Surrogate-model predictions (not simulated directly).

Calculations on Tl<sub>3</sub>CuNb<sub>2</sub>Sb<sub>2</sub>O<sub>12</sub> (R-3) with ML-HSE06 hybrid DFT yield an estimated energy band gap of 1.72 eV.